P23Si56N21 glass (ρ = 2.459 g/cm³) | ML-r²SCAN+rVV10 (remark: a learned potential made the glass) | formation energy E_f -0.2 eV per atom
rhombohedral Mn3V4Cu3S16 (R-3, No. 148) | ML-r2SCAN | bulk elastic modulus 57 GPa
AlCo3O6 (Pbcm) | ML-r2SCAN | modulus of rigidity 144 GPa
LiSrCoS3 (Pbam) | ML-r²SCAN+rVV10 | predicted band gap E_g 0.4 eV